These notes report only estimates from a machine-learned model of what the named methods would give, not calculations or measurements. Some random noise has been added.

Entry for Sn on a host lattice site placed at the PdGe-on-Si(111) interface (remark: an idealized interface): ML-predicted DFT (r2SCAN) energy of segregation (dopant at the optimal interface site minus dopant in the semiconductor) = -0.5 eV.
Note that the ML-predicted DFT (r2SCAN) bulk-to-interface transfer energy (dopant energy at the best interface site minus that in the semiconductor) for one Al atom in an interstitial position at the boundary between Si(111) and a film of VGe2 (remark: an idealized interface) is about -3.0 eV.
If you need the segregation energy (best interface site versus semiconductor bulk, negative values favour pile-up) for P on the Si sublattice at the interface between a-Y0.9Hf0.1O1.55 and SiGe3(001) (remark: an idealized interface; a learned potential made the glass), ML-predicted DFT (r2SCAN) gives about -0.5 eV.
Our ML-predicted DFT (r2SCAN) estimate of the segregation energy (dopant energy at the best interface site minus that inside the semiconductor) for F at an interstitial site at the boundary between SiGe(100) and a film of ZrGe2 (remark: an idealized interface) is -0.88 eV.
Method: ML-predicted DFT (r2SCAN); property: interface segregation energy (lowest-energy interface site minus semiconductor bulk site); structure: one Zr atom in an interstitial position at the buried interface of Sc (hcp)-covered Ge(100) (remark: an idealized interface); value: about -1.5 eV.
The short answer is that the ML-predicted DFT (r2SCAN) interface segregation energy for the W5Si3 (W5Si3 type)/Si(111) interface with Bi occupying one Si site (remark: an idealized interface) is about -1.1 eV.
Modelling the Ge_Si substitutional defect at the WNi4/Si(100) interface (remark: an idealized interface) with ML-predicted DFT (r2SCAN), one finds that the segregation energy (best interface site versus semiconductor bulk, negative values favour pile-up) is 0.0 eV.
In ML-predicted DFT (r2SCAN), the segregation energy per dopant atom associated with an extra N atom between lattice sites at the interface between Mg and Si(110) (remark: an idealized interface) is about -2.74 eV.
For Bi on the Si sublattice at the plane of contact between a-Al2Mg2O5 and Si(100) (remark: an idealized interface; a learned potential made the glass), the interface segregation energy (lowest-energy interface site minus semiconductor bulk site) at the ML-predicted DFT (r2SCAN) level of theory is -0.6 eV.
With exchange and correlation described by ML-predicted DFT (r2SCAN), the interfacial segregation energy for Ni at an interstitial site at the buried interface of CaGe-covered Ge(110) (remark: an idealized interface) is about -0.9 eV.
Checked the ML-predicted DFT (r2SCAN) minimum segregation energy (interface minus semiconductor interior, at the most favourable site) for an extra Ni atom between lattice sites at the interface that Si(100) forms with Pt2Sn3 (remark: an idealized interface) and got -1.1 eV.
Our ML-predicted DFT (r2SCAN) estimate of the best-site segregation energy for the a-Zr0.7La0.3O1.85/Si(100) interface with Se occupying one Si site (remark: an idealized interface; a learned potential made the glass) is -1.00 eV.
For the solute segregation energy (energy with the dopant at its preferred interface site less that with it in the semiconductor) of the Sn_Ge substitutional defect in the interfacial region of Sb/Ge(110) (remark: an idealized interface), ML-predicted DFT (r2SCAN) yields -0.4 eV.
Within ML-predicted DFT (r2SCAN), the segregation energy (energy change on moving the dopant from inside the semiconductor to its most stable interface site) for Bi on the Ge sublattice sitting between the Y3Si5 (AlB2 type with ordered vacancies) film and the Ge(100) surface (remark: an idealized interface) comes to -1.83 eV.
Going by ML-predicted DFT (r2SCAN), the segregation energy (energy change on moving the dopant from inside the semiconductor to its most stable interface site) for a substitutional C atom where a-Al0.6Hf0.4O1.7 meets SiGe(100) (remark: an idealized interface; a learned potential made the glass) should be about -0.78 eV.
We consider a single W interstitial at the interface of Ge(100) with an overlayer of ZrN (rock salt) (remark: an idealized interface), for which the ML-predicted DFT (r2SCAN) interfacial dopant segregation energy is about -2.4 eV.
System: an extra C atom between lattice sites sitting between the NiSi2 film and the SiGe(100) surface (remark: an idealized interface); functional: ML-predicted DFT (r2SCAN); interface segregation energy: about -1.57 eV.
